A fitted model's guesses for materials that may not exist (not simulated directly):

Within ML-r2SCAN+rVV10 with HSE06 band edges, P63mc InN(11-20) on R-3c Al2O3(0001) is found to have a valence-band edge of the film above that of the substrate of 1.82 eV.

the SrV2O6 (100) [Pnma]/CuGaSe2 (110) [I-42d] interface was studied in ML-r2SCAN+rVV10 with HSE06 band edges, where its valence-band edge of the film above that of the substrate equals -3.58 eV.